These calculated values have been blurred a little, so none is exact

Q: What does approximate HSE06 hybrid DFT give for a substitutional Zr impurity at the Ga site neighboring a substitutional C impurity at the O site in beta-gallium oxide (remark: C_O–Zr_Ga(+5) has rearranged away from the named sites; C_O–Zr_Ga(+5) may not be converged)?
A: The binding energy (isolated defects minus complex) for ($\mathrm{C_{O}}$-$\mathrm{Zr_{Ga}}$)$^{5+}$ from $\mathrm{C_{O}}^{4+}$ + $\mathrm{Zr_{Ga}}^{+}$ is -1.86 eV.

Q: What does approximate HSE06 hybrid DFT give for a K interstitial neighboring a substitutional Hf impurity at the Si site in low quartz (silica) (remark: the host may rearrange around Hf_Si–K_i(-1); the host may rearrange around K_i(-1))?
A: The binding energy (isolated defects minus complex) for ($\mathrm{Hf_{Si}}$-$\mathrm{K_{i}}$)$^{-}$ from $\mathrm{Hf_{Si}}^{0}$ + $\mathrm{K_{i}}^{-}$ is 0.77 eV.

Q: What does approximate HSE06 hybrid DFT give for Hf on Y's site next to Hf on Y's site in cubic Y2O3 (space group Ia-3) (remark: at or just beyond a band edge in HSE06)?
A: The E(-/2-) - E$_{VBM}$ is 5.73 eV.

Q: What does approximate HSE06 hybrid DFT give for $\mathrm{In_{i}}$ migration in zincblende aluminum arsenide (+1 charge state)?
A: The three-dimensional migration energy is 0.94 eV.

Q: What does approximate r2SCAN meta-GGA give for $\mathrm{B_{i}}$ migration in rhombohedral lithium tantalate (+3 charge state)?
A: The energy barrier for migration along [1 2 $\bar{1}$] is 1.31 eV.

Q: What does approximate HSE06 hybrid DFT give for a substitutional Sc impurity at the Zr site neighboring a substitutional Cl impurity at the O site in m-zirconia?
A: The binding energy (isolated defects minus complex) for ($\mathrm{Cl_{O}}$-$\mathrm{Sc_{Zr}}$)$^{-}$ from $\mathrm{Cl_{O}}^{0}$ + $\mathrm{Sc_{Zr}}^{-}$ is 0.54 eV.

Task: estimate the approximate HSE06 hybrid DFT result for a substitutional La impurity at the Sr site neighboring a substitutional Al impurity at the Ti site in antiferrodistortive strontium titanate (remark: sensitive to the host's soft mode; the perfect host can distort, which the reference lacks).
Answer: binding energy (isolated defects minus complex) for Fermi level at the host's own trapped hole's level -0.49 eV

Task: estimate the approximate HSE06 hybrid DFT result for Al on C's site next to S on C's site in C (space group Fd-3m).
Answer: E(+/0) - E$_{VBM}$ 3.95 eV

Q: What does approximate HSE06 hybrid DFT give for a missing Zr atom neighboring a missing O atom in ordered Hf$_{0.5}$Zr$_{0.5}$O$_2$ (space group Pc) (ordered alloy) (remark: the host may rearrange around v_O–v_Zr(0))?
A: The E$_{CBM}$ - E(0/2-) is 3.99 eV.

Task: estimate the approximate HSE06 hybrid DFT result for a substitutional Sn impurity at the Zn site neighboring a substitutional S impurity at the O site in B4 zinc oxide.
Answer: binding energy (isolated defects minus complex) for ($\mathrm{S_{O}}$-$\mathrm{Sn_{Zn}}$)$^{0}$ from $\mathrm{S_{O}}^{0}$ + $\mathrm{Sn_{Zn}}^{+}$ + e⁻ -0.29 eV

Q: What does approximate HSE06 hybrid DFT give for a missing O atom neighboring a substitutional As impurity at the Ge site in rutile germanium dioxide?
A: The binding energy (isolated defects minus complex) for n-type limit, E$_F$ = E$_c$ is 1.61 eV.

Q: What does approximate HSE06 hybrid DFT give for a Li interstitial neighboring a missing Hf atom in monoclinic hafnium oxide (space group P2$_1$/c) (remark: the atom fills the vacancy)?
A: The E$_{CBM}$ - E(-/3-) is 3.92 eV.

Q: What does approximate HSE06 hybrid DFT give for a substitutional Zr impurity at the Al site neighboring a substitutional Ti impurity at the Al site in wurtzite aluminum nitride?
A: The binding energy (isolated defects minus complex) for ($\mathrm{Ti_{Al}}$-$\mathrm{Zr_{Al}}$)$^{0}$ from $\mathrm{Ti_{Al}}^{0}$ + $\mathrm{Zr_{Al}}^{0}$ is 0.87 eV.

Q: What does approximate HSE06 hybrid DFT give for $\mathrm{Ni_{i}}$ migration in rhombohedral yttrium oxyfluoride (neutral)?
A: The E$_{mig}$ within the (0 0 1) plane is 0.95 eV.

Q: What does approximate HSE06 hybrid DFT give for a N self-interstitial neighboring a substitutional P impurity at the N site in wurtzite gallium nitride (space group P6$_3$mc)?
A: The E(0/-) - E$_{VBM}$ is 2.58 eV.

Task: estimate the approximate HSE06 hybrid DFT result for Sn on In's site next to Zn on In's site in bixbyite In2O3 (space group Ia-3).
Answer: binding energy (isolated defects minus complex) for neutral defects 2.31 eV

Task: estimate the approximate HSE06 hybrid DFT result for a missing B atom neighboring a substitutional O impurity at the N site in zincblende boron nitride (remark: v_B(-3) may not be converged).
Answer: binding energy (isolated defects minus complex) for n-type limit, E$_F$ = E$_c$ 3.38 eV

Q: What does approximate HSE06 hybrid DFT give for an O interstitial neighboring a N interstitial in diamond cubic silicon (space group Fd$\bar{3}$m)?
A: The binding energy (isolated defects minus complex) for neutral defects is 1.72 eV.

Task: estimate the approximate r2SCAN meta-GGA result for interstitial vanadium diffusion in bulk 2H-tungsten diselenide (+2 charge state, unpaired electrons: 3) (remark: r2SCAN's barrier changed by -0.15 eV from the smaller supercell to the larger, so it may not be converged in the cell's size; In r2SCAN, at the lowest form or the saddle, the supercell's whole layers have slid past each other by 0.3 Å, which one atom in a real crystal can't cause, so the real barrier may differ).
Answer: E$_{mig}$ within the (0 0 1) plane 1.43 eV

Q: What does approximate HSE06 hybrid DFT give for a missing Ge atom neighboring a missing Ge atom in zincblende Si$_{0.5}$Ge$_{0.5}$ (ordered alloy) (remark: v_Ge–v_Ge(-2) can rearrange into a lower defect; a lower state of v_Ge–v_Ge(-2) may be missing; v_Ge(-1) can rearrange into a lower defect)?
A: The binding energy (isolated defects minus complex) for ($\mathrm{v_{Ge}}$-$\mathrm{v_{Ge}}$)$^{2-}$ from $\mathrm{v_{Ge}}^{-}$ + $\mathrm{v_{Ge}}^{-}$ is 2.14 eV.

Task: estimate the approximate HSE06 hybrid DFT result for a substitutional N impurity at the O site neighboring a substitutional Ga impurity at the Mg site in rocksalt magnesium oxide (remark: Ga_Mg–N_O(+4) may not be converged).
Answer: binding energy (isolated defects minus complex) for ($\mathrm{Ga_{Mg}}$-$\mathrm{N_{O}}$)$^{4+}$ from $\mathrm{Ga_{Mg}}^{+}$ + $\mathrm{N_{O}}^{3+}$ -0.92 eV

Task: estimate the approximate r2SCAN meta-GGA result for As migration by the vacancy mechanism in SiC (space group P63mc) (4H, on Si's site, paired with a vacancy of Si, charge -2, unpaired electrons: 1).
Answer: E$_{mig}$ within the (0 0 1) plane 2.57 eV

Task: estimate the approximate HSE06 hybrid DFT result for Si on In's site next to Si on In's site in CuAu-I ordered InGaAs2 (space group P-4m2) (an ordered alloy).
Answer: binding energy (isolated defects minus complex) for neutral defects -0.68 eV

Task: estimate the approximate HSE06 hybrid DFT result for a missing Cd atom neighboring a substitutional Na impurity at the Cd site in zincblende cadmium telluride.
Answer: binding energy (isolated defects minus complex) for neutral defects 0.98 eV

Q: What does approximate HSE06 hybrid DFT give for a substitutional Hf impurity at the La site neighboring a substitutional Al impurity at the La site in hexagonal lanthanum oxide (remark: the host may rearrange around Al_La–Hf_La(+2))?
A: The binding energy (isolated defects minus complex) for ($\mathrm{Al_{La}}$-$\mathrm{Hf_{La}}$)$^{2+}$ from $\mathrm{Al_{La}}^{+}$ + $\mathrm{Hf_{La}}^{+}$ is 0.19 eV.

Q: What does approximate HSE06 hybrid DFT give for a substitutional Zn impurity at the Ga site neighboring As on the Ga site in zincblende gallium arsenide (space group F$\bar{4}$3m)?
A: The E(+/0) - E$_{VBM}$ is 0.26 eV.

Task: estimate the approximate r2SCAN meta-GGA result for $\mathrm{He_{i}}$ migration in fcc nickel.
Answer: three-dimensional migration energy 0.28 eV

Q: What does approximate r2SCAN meta-GGA give for Co migration by the interstitial mechanism in GaP (space group F-43m) (zinc-blende, charge +1, unpaired electrons: 2)?
A: The three-dimensional migration energy is 0.79 eV.

Q: What does approximate HSE06 hybrid DFT give for a substitutional Y impurity at the Al site neighboring a substitutional F impurity at the O site in alpha-alumina (space group R$\bar{3}$c)?
A: The binding energy (isolated defects minus complex) for ($\mathrm{F_{O}}$-$\mathrm{Y_{Al}}$)$^{+}$ from $\mathrm{F_{O}}^{+}$ + $\mathrm{Y_{Al}}^{0}$ is -0.09 eV.

Q: What does approximate r2SCAN meta-GGA give for $\mathrm{Ag_{i}}$ migration in zincblende zinc selenide (+1 charge state)?
A: The three-dimensional migration energy is 0.48 eV.

Q: What does approximate r2SCAN meta-GGA give for diffusion of Au-site Ge via Au vacancies in fcc gold?
A: The three-dimensional migration energy is 0.27 eV.

Task: estimate the approximate r2SCAN meta-GGA result for $\mathrm{Al_{i}}$ migration in diamond-cubic germanium (+1 charge state).
Answer: three-dimensional migration energy 1.02 eV